# Predictions of a model fitted to DFT for real and hypothetical materials (not first-principles results)

According to ML-r2SCAN shifted to the HSE06 gap, CaMg14MnO16 (Imm2) has a Vd of 56.
At the ML-r2SCAN shifted to the HSE06 gap level, La3CuSiS7 (P63) shows a refractive index at 589 nm of 2.6.
According to ML-r2SCAN + SOC, Rb6MgCd2H10Cl2 (P-3m1) has a k-linear conduction-band spin-splitting coefficient of 0.000 eV Å.
According to ML-HSE06 + SOC, Al0.1875Ga0.8125P0.875Sb0.125/GaSb on InP(001) has a predicted bandgap of Al0.1875Ga0.8125P0.875Sb0.125 of 0.9 eV.
According to ML-DFT (r2SCAN), Au2Sn (I-4m2) has a DOS(EF) of 0.30 per eV per atom.
At the ML-r2SCAN+U level, SrFe3Ge4O12 (P2_1) shows a net spin moment of 0.00 μB/atom.
At the ML-DFT (r2SCAN) level, Ca6Pd2Al (Immm) shows an ε2 at 633 nm of 10.
According to ML-DFT-PBEsol, SrSc2O3F (Cmcm) has an atomic volume of 13 Å³/atom.
At the ML-r2SCAN+U shifted to the HSE06 gap level, Ba2Co2NbO6 (R-3m) shows a refractive index at 589 nm of 2.3.
At the ML-DFT (r2SCAN) level, Sr2FeGe2 (C2/m) shows a ρλ along the most favorable axis of 148 ×10⁻¹⁶ Ω m².
At the ML-DFT (r2SCAN) level, Ba4Ca2Y3Cr3O17 (Cm) shows a net spin moment of 0.01 μB/atom.
At the ML-HSE06 + SOC level, an InP/InxAl1−xAs (x = 0.4375) heterostructure (substrate: InAs(110)) shows a predicted bandgap of InP of 0.9 eV.